Machine-learning estimates, not calculations

We ran ML-estimated r²SCAN+rVV10 on Pnma HfSi(001) on P21/m TaSe3(10-1) and found that its work of separation is 0.9 J/m².

We ran ML-estimated r²SCAN+rVV10 on a Pd(001)/Nb₂C(011̄1) stack (remark: this method has passed no lab check, and failed one on pairs that react) and found that its work of separation is 4.2 J/m².

When CoCr₂O₄(100) grown on RuS₂(100) is calculated with ML-estimated r²SCAN+rVV10, the work of separation is 1.6 J/m².

When AuZn(110) grown on RuO₂(110) is calculated with ML-estimated r²SCAN+rVV10, the work of separation is 1.8 J/m².

We ran ML-estimated r²SCAN+rVV10 on InBi(102) grown on Pd₃B(010) and found that its work of separation is 2.1 J/m².

When Fm-3m Au(100) on P4/nmm BiOF(001) is calculated with ML-estimated r²SCAN+rVV10 (remark: this method failed a lab check: work of separation), the work of separation is 0.6 J/m².

We ran ML-estimated r²SCAN+rVV10 on CaS(100) grown on CaNb₂O₄(100) and found that its work of separation is 0.8 J/m².

When Co₂FeSi(110) grown on Mo₃B₂(100) is calculated with ML-estimated r²SCAN+rVV10, the work of separation is 4.9 J/m².

When Fd-3m ScNi2(110) on P63/mmc Mg(0001) is calculated with ML-estimated r²SCAN+rVV10, the work of separation is 2.6 J/m².

We ran ML-estimated r²SCAN+rVV10 on Ta₂Si(112) grown on GeF₂(101) (remark: this method failed a lab check: work of separation) and found that its work of separation is 2.5 J/m².

When cubic CdS(110) grown on RbTbS₂(101̄4) is calculated with ML-estimated r²SCAN+rVV10, the work of separation is 0.6 J/m².

When Pm-3m HoHg(110) on P4/mbm Nb3Si2(100) is calculated with ML-estimated r²SCAN+rVV10, the work of separation is 2.9 J/m².

When Ti₂AlC(0001) grown on Ti₃InN(110) is calculated with ML-estimated r²SCAN+rVV10, the work of separation is 3.7 J/m².

When IrSi(011) grown on hexagonal CdS(112̄0) is calculated with ML-estimated r²SCAN+rVV10 (remark: this method failed a lab check: work of separation), the work of separation is 1.2 J/m².

When NbP(001) grown on YNi₂(111) is calculated with ML-estimated r²SCAN+rVV10, the work of separation is 3.3 J/m².

We ran ML-estimated r²SCAN+rVV10 on NdGa₂(0001) grown on LaRh₂(110) and found that its work of separation is 3.4 J/m².